Learned estimates of DFT results for known or invented materials (not first-principles results):

When Pb$_6$WO$_6$(BO$_3$)$_2$ in No. 63 is calculated with ML-r²SCAN+rVV10 shifted to the HSE06 gap, the birefringence at 589 nm is 0.054. When SrLaAuS$_3$ in No. 63 is calculated with ML-r²SCAN+rVV10 shifted to the HSE06 gap, the birefringence at 589 nm is 0.086. We ran ML-r²SCAN+rVV10 shifted to the HSE06 gap on C$_{10}$H$_{18}$Cu$_3$N$_4$O$_{16}$As$_4$ in No. 5 and found that its birefringence at 589 nm is 0.089. When ordered BaGe$_{0.5}$Si$_{1.5}$O$_5$ in No. 4 is calculated with ML-r²SCAN+rVV10 shifted to the HSE06 gap, the birefringence at 589 nm is 0.0178. When Fr$_2$EuBr$_4$ in No. 55 is calculated with ML-r²SCAN+rVV10 shifted to the HSE06 gap, the birefringence at 589 nm is 0.0193. We ran ML-r²SCAN shifted to the HSE06 gap on BaGeS$_2$ in No. 6 and found that its birefringence at 589 nm is 0.98. We ran ML-r²SCAN+U shifted to the HSE06 gap on Mn2ZrO4 in Pnma and found that its birefringence at 589 nm is 0.055. We ran ML-r²SCAN+U+rVV10 shifted to the HSE06 gap on KMnInBr$_6$ in No. 149 and found that its birefringence at 589 nm is 0.032. When LiMoIn$_{26}$P$_{26}$ in No. 160 is calculated with ML-r²SCAN+rVV10 shifted to the HSE06 gap, the birefringence at 589 nm is 0.101. We ran ML-r²SCAN+rVV10 shifted to the HSE06 gap on SrLa$_2$ZnSb$_2$Te$_2$ in No. 160 and found that its birefringence at 589 nm is 0.33. We ran ML-r²SCAN shifted to the HSE06 gap on Ba$_2$Na$_2$CuMgF$_{14}$ in No. 15 and found that its birefringence at 589 nm is 0.41. When Ag47InS24 in Amm2 is calculated with ML-r²SCAN shifted to the HSE06 gap, the birefringence at 589 nm is 0.180. We ran ML-r²SCAN+rVV10 shifted to the HSE06 gap on GaHfF$_5$ in No. 71 and found that its birefringence at 589 nm is 0.051. When C$_7$H$_{10}$ClBr$_3$P$_3$Ti in No. 2 is calculated with ML-r²SCAN+rVV10 shifted to the HSE06 gap, the birefringence at 589 nm is 0.129. We ran ML-r²SCAN+rVV10 shifted to the HSE06 gap on C9H12OS5 in P-1 and found that its birefringence at 589 nm is 0.43. When Rb$_3$ZnGe$_2$Br$_9$ in No. 164 is calculated with ML-r²SCAN+U+rVV10 shifted to the HSE06 gap, the birefringence at 589 nm is 0.0171. We ran ML-r²SCAN shifted to the HSE06 gap with spin–orbit coupling on ordered Rb$_{0.25}$Cs$_{0.25}$Na$_{0.5}$I in No. 10 and found that its birefringence at 589 nm is 0.0103. We ran ML-r²SCAN shifted to the HSE06 gap with spin–orbit coupling on Cs$_2$Ga$_3$ in No. 15 and found that its birefringence at 589 nm is 0.84. When P$_{22}$H$_{28}$N$_2$O$_4$ in No. 2 is calculated with ML-r²SCAN+rVV10 shifted to the HSE06 gap, the birefringence at 589 nm is 0.193. We ran ML-r²SCAN shifted to the HSE06 gap on weberite-type Na$_2$Te$_2$O$_7$ and found that its birefringence at 589 nm is 0.036. We ran ML-r²SCAN+U shifted to the HSE06 gap on Cu2SiO4 in R3m and found that its birefringence at 589 nm is 0.122. When Bi1 K1 P2 Se7 in C2, No. 5 is calculated with ML-r²SCAN+rVV10 shifted to the HSE06 gap, the birefringence at 589 nm is 0.30. We ran ML-r²SCAN shifted to the HSE06 gap on BiRhCo$_2$O$_6$ in No. 146 and found that its birefringence at 589 nm is 0.184. We ran ML-r²SCAN+rVV10 shifted to the HSE06 gap on B2F4 in P21/c and found that its birefringence at 589 nm is 0.088.